# Values estimated by a neural network for possibly hypothetical materials (not calculations)

Calculations on triclinic Al3Ga2Zn2 in P-1, no. 2 with ML-r²SCAN yield a cohesive energy with spin-orbit coupling of 2.67 eV/atom.
With ML-r²SCAN, we obtain for hexagonal PdPt4Mg3 in P6/mmm, no. 191 a cohesive energy with spin-orbit coupling of 4.39 eV/atom.
With ML-r²SCAN, we obtain for rhombohedral Ir15Sn5Ga4Sc6 in R-3m, no. 166 a cohesive energy with spin-orbit coupling of 5.50 eV/atom.
Calculations on monoclinic BiSr2NaCl8 in P2/m, no. 10 with ML-r2SCAN+rVV10 yield a cohesive energy with spin-orbit coupling of 3.54 eV/atom.
With ML-r²SCAN, we obtain for orthorhombic GaAu3Ba in Immm, no. 71 a cohesive energy with spin-orbit coupling of 3.70 eV/atom.
With ML-r²SCAN, we obtain for cubic ZrAgTi6 in Pm-3, no. 200 a cohesive energy with spin-orbit coupling of 4.49 eV/atom.
Calculations on LaAgMo2O8 in C2/m with ML-r²SCAN yield a cohesive energy with spin-orbit coupling of 5.74 eV/atom.
Calculations on monoclinic Ag2In6Ca in C2, no. 5 with ML-r²SCAN yield a cohesive energy with spin-orbit coupling of 2.53 eV/atom.